Estimated by a model fitted to DFT

formula & space group & case & functional & result \\
\hline
alpha-Al$_2$O$_3$ & - & nearest-neighbor Be$_\text{Al}$–Ta$_\text{Al}$ pair & ML-predicted HSE06 & E$_b$ (positive = bound) for (Be$_\text{Al}$–Ta$_\text{Al}$)$^{-1}$ formed from Be$_\text{Al}^{-1}$ + Ta$_\text{Al}^{0}$ 0.33 eV \\
β-Si$_3$N$_4$ & P6$_3$/m, no. 176 & nearest-neighbor In$_\text{Si}$–Mn$_\text{Si}$ pair & ML-HSE06 & E$_b$ (positive = bound) for (In$_\text{Si}$–Mn$_\text{Si}$)$^{-3}$ formed from In$_\text{Si}^{-1}$ + Mn$_\text{Si}^{-2}$ -1.15 eV \\
HfO2 & Pca21 & Si on Hf's site next to Si on O's site & estimated HSE06 & E$_b$ (positive = bound) for (Si$_\text{Hf}$–Si$_\text{O}$)$^{+4}$ formed from Si$_\text{Hf}^{0}$ + Si$_\text{O}^{+4}$ 3.25 eV \\
rutile SnO$_2$ & - & nearest-neighbor Cd$_\text{Sn}$–Va$_\text{O}$ pair & ML-estimated HSE06 & E$_b$ (positive = bound) for (Cd$_\text{Sn}$–Va$_\text{O}$)$^{+2}$ formed from Cd$_\text{Sn}^{0}$ + Va$_\text{O}^{+2}$ 1.07 eV \\
4H-SiC & - & nearest-neighbor La$_\text{Si}$–N$_\text{C}$ pair & estimated HSE06 & E$_b$ (positive = bound) for (La$_\text{Si}$–N$_\text{C}$)$^{+2}$ formed from La$_\text{Si}^{+1}$ + N$_\text{C}^{+1}$ 0.67 eV \\
alpha-quartz SiO2 & P3221 & Ge on Si's site next to P on Si's site & ML-HSE06 & E$_b$ (positive = bound) for (Ge$_\text{Si}$–P$_\text{Si}$)$^{-1}$ formed from Ge$_\text{Si}^{0}$ + P$_\text{Si}^{-1}$ 1.11 eV \\
anatase TiO$_2$ & - & nearest-neighbor Fe$_\text{Ti}$–Re$_\text{Ti}$ pair & ML-predicted HSE06 & E$_b$ (positive = bound) for (Fe$_\text{Ti}$–Re$_\text{Ti}$)$^{0}$ formed from Fe$_\text{Ti}^{-1}$ + Re$_\text{Ti}^{+1}$ 0.17 eV \\
CuAu-I ordered InGaAs$_2$ & P$\bar{4}$m2, no. 115 & nearest-neighbor Be$_\text{Ga}$–Hf$_\text{In}$ pair, ordered alloy phase & estimated HSE06 & E$_b$ (positive = bound) for (Be$_\text{Ga}$–Hf$_\text{In}$)$^{0}$ formed from Be$_\text{Ga}^{-1}$ + Hf$_\text{In}^{+1}$ 0.26 eV \\
cubic GaAs & - & nearest-neighbor Ta$_\text{Ga}$–Cu$_\text{i}$ pair & surrogate HSE06 & E$_b$ (positive = bound) for (Ta$_\text{Ga}$–Cu$_\text{i}$)$^{+3}$ formed from Ta$_\text{Ga}^{+2}$ + Cu$_\text{i}^{+1}$ -0.39 eV \\
wurtzite AlN & P63mc & In on Al's site next to Sc on Al's site & ML-HSE06 & E$_b$ (positive = bound) for (In$_\text{Al}$–Sc$_\text{Al}$)$^{0}$ formed from In$_\text{Al}^{0}$ + Sc$_\text{Al}^{0}$ -0.04 eV \\
wurtzite GaN & P63mc & Ca on Ga's site next to interstitial K & ML-estimated HSE06 & E$_b$ (positive = bound) for p-type limit, E$_F$ = E$_v$ 0.33 eV \\
fluorite CaF$_2$ & - & nearest-neighbor Co$_\text{i}$–Cu$_\text{i}$ pair & estimated HSE06 & E$_b$ (positive = bound) for neutral pair from neutral constituents 0.91 eV \\
bixbyite In2O3 & Ia-3 & Li on In's site next to Mo on In's site & ML-predicted HSE06 & E$_b$ (positive = bound) for (Li$_\text{In}$–Mo$_\text{In}$)$^{0}$ formed from Li$_\text{In}^{-2}$ + Mo$_\text{In}^{+2}$ 1.83 eV \\
h-BN & P63/mmc & Ba on B's site next to N on B's site & ML-HSE06 & E$_b$ (positive = bound) for (Ba$_\text{B}$–N$_\text{B}$)$^{+2}$ formed from Ba$_\text{B}^{+1}$ + N$_\text{B}^{+1}$ 1.49 eV \\
diamond cubic Si & Fd$\bar{3}$m, no. 227 & nearest-neighbor Te$_\text{Si}$–Na$_\text{i}$ pair & ML-estimated HSE06 & E$_b$ (positive = bound) for E$_F$ = E$_v$ + E$_g$/2 -0.2 eV \\
c-BAs & - & nearest-neighbor Ga$_\text{B}$–Si$_\text{As}$ pair & ML-estimated HSE06 & E$_b$ (positive = bound) for (Ga$_\text{B}$–Si$_\text{As}$)$^{-1}$ formed from Ga$_\text{B}^{0}$ + Si$_\text{As}^{-1}$ -0.1 eV \\
fluorite CeO$_2$ & - & nearest-neighbor N$_\text{O}$–Ta$_\text{Ce}$ pair & surrogate HSE06 & E$_b$ (positive = bound) for (N$_\text{O}$–Ta$_\text{Ce}$)$^{+3}$ formed from N$_\text{O}^{+2}$ + Ta$_\text{Ce}^{+1}$ 0.6 eV \\
α-Ge & - & nearest-neighbor Al$_\text{Ge}$–Cu$_\text{i}$ pair & estimated HSE06 & E$_b$ (positive = bound) for p-type limit, E$_F$ = E$_v$ 0.42 eV \\
InGaZnO4 & P2/m & W on In's site next to interstitial Fe, an ordered alloy & ML-HSE06 & E$_b$ (positive = bound) for (W$_\text{In}$–Fe$_\text{i}$)$^{+4}$ formed from W$_\text{In}^{+3}$ + Fe$_\text{i}^{+1}$ -0.96 eV \\
baddeleyite (ZrO$_2$) & - & nearest-neighbor Ba$_\text{Zr}$–Hf$_\text{Zr}$ pair & ML-estimated HSE06 & E$_b$ (positive = bound) for Fermi level at the host's own trapped hole's level -0.06 eV \\
C & Fd-3m & O on C's site next to interstitial Na & estimated HSE06 & E$_b$ (positive = bound) for (O$_\text{C}$–Na$_\text{i}$)$^{0}$ formed from O$_\text{C}^{-1}$ + Na$_\text{i}^{+1}$ 3.3 eV \\
beta-Ga2O3 & C2/m & F on O's site next to interstitial Cr & ML-predicted HSE06 & E$_b$ (positive = bound) for (F$_\text{O}$–Cr$_\text{i}$)$^{+4}$ formed from F$_\text{O}^{+1}$ + Cr$_\text{i}^{+3}$ -1.11 eV \\
zinc-blende ZnSe & F$\bar{4}$3m, no. 216 & nearest-neighbor Li$_\text{Zn}$–Ni$_\text{i}$ pair & estimated HSE06 & E$_b$ (positive = bound) for (Li$_\text{Zn}$–Ni$_\text{i}$)$^{0}$ formed from Li$_\text{Zn}^{-1}$ + Ni$_\text{i}^{+1}$ 0.69 eV \\
zincite (ZnO) & - & nearest-neighbor Ca$_\text{Zn}$–Ga$_\text{Zn}$ pair & ML-HSE06 & E$_b$ (positive = bound) for (Ca$_\text{Zn}$–Ga$_\text{Zn}$)$^{+1}$ formed from Ca$_\text{Zn}^{0}$ + Ga$_\text{Zn}^{+1}$ 0.05 eV \\
zinc-blende GaP & - & nearest-neighbor Sn$_\text{Ga}$–N$_\text{i}$ pair & surrogate HSE06 & E$_b$ (positive = bound) for neutral pair from neutral constituents 1.76 eV \\
rhombohedral LaAlO$_3$ & - & nearest-neighbor Ge$_\text{La}$–Y$_\text{La}$ pair & ML-HSE06 & E$_b$ (positive = bound) for n-type limit, E$_F$ = E$_c$ 0.09 eV \\
hafnium zirconium oxide (HfZrO$_4$) & Pc, no. 7 & nearest-neighbor K$_\text{Hf}$–Si$_\text{Zr}$ pair, ordered alloy phase & ML-HSE06 & E$_b$ (positive = bound) for (K$_\text{Hf}$–Si$_\text{Zr}$)$^{0}$ formed from K$_\text{Hf}^{0}$ + Si$_\text{Zr}^{0}$ 1.74 eV \\
cubic Y$_2$O$_3$ & Ia$\bar{3}$, no. 206 & nearest-neighbor Sb$_\text{Y}$–O$_\text{i}$ pair & estimated HSE06 & E$_b$ (positive = bound) for (Sb$_\text{Y}$–O$_\text{i}$)$^{+3}$ formed from Sb$_\text{Y}^{+2}$ + O$_\text{i}^{+1}$ -0.49 eV \\
HfSiO4 & I41/amd & Ga on Si's site next to a vacancy of Hf & surrogate HSE06 & E$_b$ (positive = bound) for (Ga$_\text{Si}$–Va$_\text{Hf}$)$^{-4}$ formed from Ga$_\text{Si}^{-1}$ + Va$_\text{Hf}^{-3}$ -0.28 eV \\
2H-MoS$_2$ & P6$_3$/mmc, no. 194 & nearest-neighbor Cu$_\text{i}$–K$_\text{i}$ pair & surrogate HSE06 & E$_b$ (positive = bound) for (Cu$_\text{i}$–K$_\text{i}$)$^{+2}$ formed from Cu$_\text{i}^{+1}$ + K$_\text{i}^{+1}$ -0.25 eV \\